Estimated by a model fitted to DFT

When Pr₂O₂S(011̄1) covered by MoP₂(010) is calculated with estimated r²SCAN+rVV10 (remark: this method failed a lab check: work of separation), the work of separation is 0.73 J/m². When R-3c LaCuO3(11-20) on P6/mmm ThNi2(10-10) is calculated with estimated r²SCAN+rVV10, the work of separation is 5.89 J/m². When PrCuS₂(001) covered by LaSeF(0001) is calculated with estimated r²SCAN+rVV10, the work of separation is 0.97 J/m². When Na₂Se(111) covered by Fe₃O₄(100) is calculated with estimated r²SCAN+rVV10 (remark: this method failed a lab check: work of separation), the work of separation is 0.84 J/m². We ran estimated r²SCAN+rVV10 on Fm-3m TiN(100) on Cmce Ba2PdF6(100) (remark: this method failed a lab check: work of separation) and found that its work of separation is 1.49 J/m². When WSi₂(001) covered by YRh₂(100) is calculated with estimated r²SCAN+rVV10, the work of separation is 4.08 J/m². We ran estimated r²SCAN+rVV10 on Pd(100) covered by TiSb₂(101) and found that its work of separation is 3.57 J/m². When NbP(001) covered by Ni₂B(211) is calculated with estimated r²SCAN+rVV10, the work of separation is 4.68 J/m². We ran estimated r²SCAN+rVV10 on the Cd(0001)/In₂O₃(011̄2) (corundum type) interface (remark: this method failed a lab check: a work of adhesion's change between two substrates) and found that its work of separation is 1.02 J/m². When the CoAl(110)/ilmenite-structured ZnTiO₃(0001) interface is calculated with estimated r²SCAN+rVV10 (remark: this method failed a lab check: a work of adhesion's change between two substrates), the work of separation is 1.07 J/m². We ran estimated r²SCAN+rVV10 on Pt(110) covered by Co₂Al₉(001) and found that its work of separation is 5.65 J/m². When the NiAl(110)/C40-structured NbSi₂(112̄1) interface is calculated with estimated r²SCAN+rVV10 (remark: this method has passed no lab check, and failed one on pairs that react), the work of separation is 3.09 J/m². When Fm-3m Ag(111) on P-3m1 Nd2O3(01-11) is calculated with estimated r²SCAN+rVV10 (remark: this method failed a lab check: work of separation), the work of separation is 0.84 J/m². When Na₃P(101̄0) covered by Zr(0001) is calculated with estimated r²SCAN+rVV10 (remark: this method failed a lab check: work of separation), the work of separation is 1.21 J/m². We ran estimated r²SCAN+rVV10 on Sr₂PdO₃(001) covered by Fe(110) (remark: this method failed a lab check: work of separation) and found that its work of separation is 0.78 J/m². When Bi(0001) covered by LaMg₃(100) is calculated with estimated r²SCAN+rVV10, the work of separation is 1.35 J/m².